Estimated by a model fitted to DFT

ML-r2SCAN predicts that Al-site Mn with an adjacent Al vacancy in charge state -2 in α-Al2O3 has a hopping barrier for long-range diffusion of 2.66 eV.
surrogate HSE06 gives sulfur in place of one carbon atom beside fluorine replacing a carbon atom in 4H-SiC (P63mc) a binding energy, neutral complex from neutral partners of 1.71 eV.
ML-predicted HSE06 predicts that the Be-on-C substitution with Be occupying one C site as its nearest neighbour in diamond (C) has a complex binding energy with E_F at the conduction band's bottom of -4.55 eV.
ML-estimated HSE06 predicts that Fe on the Zr sublattice directly beside the Ga_O substitutional defect in HfZrO4 (Pc) (an ordered alloy) (remark: shallow levels aren't counted) has a (-5/-6) level measured from the valence band maximum of 5.53 eV.
estimated HSE06 predicts that substitutional I on the O sublattice diffusing with a O vacancy in the +3 charge state in HfO2 (Pca21) (polar orthorhombic) has a migration energy of 2.2 eV.
ML-predicted HSE06 gives a complex of N in place of one B atom and substitutional S on the N sublattice in h-BN (P63/mmc) a binding energy evaluated at the valence band's top of -0.68 eV.
estimated HSE06 gives As on the Si sublattice as a nearest neighbour of one Co atom in an interstitial position in SiGe, ordered as zinc blende (the real alloy is random) (remark: shallow levels aren't counted) a +2/+1 level relative to the VBM of 0.61 eV.
ML-estimated r2SCAN predicts that Ti on interstitial sites carrying total charge +1 in zinc-blende ZnSe has a migration energy of 1.27 eV.
ML-estimated HSE06 predicts that substitutional Mo on the Ga site next to one Al atom in place of a host Ga atom in β-Ga2O3 has a reaction energy gain for Al_Ga(0) + Mo_Ga(+2) → Al_Ga–Mo_Ga(+2) of -0.04 eV.
ML-HSE06 gives Mo on Zr's site next to Mo on Zr's site in m-ZrO2 (remark: shallow levels aren't counted) a ε(+1/0) above the valence band maximum of 3.32 eV.
estimated HSE06 predicts that N at an O site paired with Na in place of one Si atom in α-quartz SiO2 (P3221) (remark: shallow levels aren't counted) has a ε(-1/-2) − E_V of 4.41 eV.
ML-estimated r2SCAN gives Cr_Au bound to a nearest-neighbour Au vacancy in fcc Au a kinetic barrier to long-range diffusion of 0.73 eV.
estimated HSE06 gives a complex of an Al_In substitution and substitutional Li on the In sublattice in bixbyite In2O3 a binding energy for Al_In(+1) + Li_In(+1) → Al_In–Li_In(+2) of 0.46 eV.
ML-estimated r2SCAN gives the +1 state of W_Si bound to a nearest-neighbour Si vacancy in Si (diamond-cubic) a hopping barrier for long-range diffusion of 1.93 eV.
estimated HSE06 gives the Ga_P-P_i pair in zinc-blende InP (F-43m) a binding energy (attraction positive) for Ga_P(-1) + P_i(0) → Ga_P–P_i(-1) of 1.45 eV.
surrogate HSE06 gives the interstitial Pd atom, q = 0 in La2O3 (hexagonal) a migration barrier of 0.75 eV.
ML-predicted HSE06 gives diffusing Sb interstitials carrying total charge +1 in Ge (diamond-cubic) a migration barrier of 0.9 eV.
ML-HSE06 predicts that Te substituting for As next to substitutional W on the Ga site in zinc-blende GaAs (remark: shallow levels aren't counted) has a +2/+1 level relative to the VBM of 0.63 eV.
ML-estimated HSE06 predicts that a nearest-neighbor pair of interstitial Cr and the Ga vacancy in InGaZnO4 (P2/m) (an ordered alloy) (remark: shallow levels aren't counted) has a transition level above valence band (0/-1) of 1.96 eV.
ML-HSE06 predicts that an extra, interstitial nitrogen atom beside substitutional nitrogen on the oxygen sublattice in zircon, ZrSiO4 has a binding energy (positive if they attract) (N_O(0) + N_i(+2) → N_O–N_i(+2)) of 2.85 eV.
estimated HSE06 predicts that one Al atom in place of a host Ca atom in the first coordination shell of an extra F atom between lattice sites in fluorite CaF2 (remark: shallow levels aren't counted) has a transition level above valence band (0/-2) of 9.04 eV.
estimated HSE06 predicts that a N_O substitution beside Ba at an Y site in bixbyite Y2O3 has a fixed-charge binding energy for Ba_Y(-1) + N_O(+2) → Ba_Y–N_O(+1) of 1.15 eV.
surrogate HSE06 gives oxygen at a nitrogen site paired with an iron interstitial in wurtzite GaN (remark: shallow levels aren't counted) a +2/+1 thermodynamic level (from VBM) of 1.93 eV.
surrogate HSE06 predicts that Y at an Al site paired with a C atom at an interstitial site in w-AlN has a binding energy (positive if they attract) (between neutral defects) of 0.54 eV.